Formula  Space group  Theory  Remark  Result
rhombohedral Nb₈C₅  R3̄m  ML-r2SCAN  -  total magnetic moment per atom 0.000 μB per atom
tetragonal Sr₂Ni₄GeAs₃  P4̄m2  ML-r2SCAN  -  interband imaginary permittivity ε″ at 1.25 eV 17.9
orthorhombic LaMg₆Zn₆  Immm  ML-r2SCAN  -  first (lowest) plasmon energy 11.7 eV
monoclinic Tb₃Si₂O₆Cl₅  C2/m  ML-r2SCAN  -  vibrational zero-point energy 62.7 meV per atom
Sr2ScPaGa4  Pmmm  ML-r2SCAN  -  N(E_F) 0.561 per eV per atom
ScMgAu4  C2/m  ML-r2SCAN  -  interband imaginary permittivity ε″ at 1.5 eV 16.0
Cd(0001) on Ta3N5(011) (pseudobrookite structure)  -  ML-r²SCAN+rVV10  this method failed a lab check  contact angle θ 56 °
hexagonal DyAuSn  P6̄2m  ML-r2SCAN  -  figure of merit ρλ along the optimal transport axis 58.1 ×10⁻¹⁶ Ω m²
tetragonal Zr₂FeIr₂CuGa₂  P4̄m2  ML-r2SCAN  -  figure of merit ρλ along the optimal transport axis 16.4 ×10⁻¹⁶ Ω m²
rhombohedral Sm₂Cu₂GeO₇  R3c  ML-r2SCAN  -  average acoustic velocity 3.06 km/s
Ga2BiAsP6  Imm2  ML-r²SCAN+rVV10 and r²SCAN  -  stabilisation energy of the hole polaron 7.1 meV
monoclinic Ge₂SbAs₃S₈  P2  ML-r2SCAN  -  total magnetic moment per atom 0.000 μB per atom